Machine-learning estimates for materials that may not exist (not calculations):

[ML-r2SCAN+rVV10] BaHgTe2 in Pmn21: conduction-band effective mass = 0.204 m0
[ML-DFT (r2SCAN)] LaAlSeO6 in P-31c: conduction-band effective mass = 1.01 m0
[ML-r2SCAN+rVV10] TlUS2Cl in P21/m: conduction-band effective mass = 7.9 m0
[ML-DFT (r2SCAN)] K2SnAs2O6 in P-6: conduction-band effective mass = 0.71 m0
[ML-r2SCAN+rVV10] KPdPSe4 in I4/mcm: conduction-band effective mass = 0.53 m0
[ML-r2SCAN+rVV10] Y2Tl2Te4Se3 in Cm: conduction-band effective mass = 0.29 m0
[ML-DFT (r2SCAN)] ordered Mg0.25Cd0.75S in Cmcm: conduction-band effective mass = 0.217 m0
[ML-DFT (r2SCAN)] K4BaSi3O9 in Ama2: conduction-band effective mass = 0.50 m0
[ML-DFT (r2SCAN)] ordered ZnIn0.5Al1.5O4 in R-3m: conduction-band effective mass = 0.34 m0
[ML-DFT (r2SCAN)] YTaS2(TeS3)2 in Cmce: conduction-band effective mass = 0.96 m0
[ML-r2SCAN+U] Li2FeAlO4 in Pc: conduction-band effective mass = 35 m0
[ML-DFT (r2SCAN)] SiCO4 in I-4m2: conduction-band effective mass = 0.71 m0
[ML-r2SCAN+rVV10] Hg(AsF6)Cl in P1: conduction-band effective mass = 0.64 m0
[ML-r2SCAN+rVV10] BaSeO3 in P21/c: conduction-band effective mass = 1.99 m0
[ML-r2SCAN+U] BaYb2NiO5 in Immm: conduction-band effective mass = 22.4 m0
[ML-DFT (r2SCAN)] K2Al2Mo4WO19 in C2/c: conduction-band effective mass = 10.3 m0
[ML-DFT (r2SCAN)] LaGdO3 in Imma: conduction-band effective mass = 1.85 m0
[ML-r2SCAN+rVV10] K2PdSe2 in Immm: conduction-band effective mass = 0.63 m0
[ML-r2SCAN+rVV10] Sr2Ag2SeSF2 in Pmma: conduction-band effective mass = 0.35 m0
[ML-r2SCAN+U] BiMnO(AsO4) in P-1: conduction-band effective mass = 1.01 m0
[ML-DFT (r2SCAN)] BaGdO2F in C2/c: conduction-band effective mass = 0.75 m0
[ML-DFT (r2SCAN)] Dy2GeO4Te in Pbcm: conduction-band effective mass = 0.85 m0
[ML-DFT (r2SCAN)] Sr12Al14O33 in P1: conduction-band effective mass = 0.50 m0
[ML-r2SCAN+U] Au8RuV7O32 in Cmm2: conduction-band effective mass = 3.1 m0
[ML-r2SCAN+rVV10] MnAs4S7 in C2/m: conduction-band effective mass = 0.29 m0
[ML-DFT (r2SCAN)] Nd2NBr3 in P32: conduction-band effective mass = 1.94 m0
[ML-r2SCAN+rVV10] ZnBePo2 in I-42d: conduction-band effective mass = 0.107 m0
[ML-r2SCAN+rVV10] Cs6Rb3Pr2B6Au3O18 in P-1: conduction-band effective mass = 1.13 m0
[ML-DFT (r2SCAN)] Tl6Ti2O6S in C2/m: conduction-band effective mass = 0.61 m0
[ML-DFT (r2SCAN)] Ca4Sb2S in I-42d: conduction-band effective mass = 1.21 m0
[ML-r2SCAN+rVV10] Li2LaBiSe4 in P2/m: conduction-band effective mass = 0.38 m0
[ML-r2SCAN+rVV10] Tl(NC3)2NC2 in C2221: conduction-band effective mass = 1.15 m0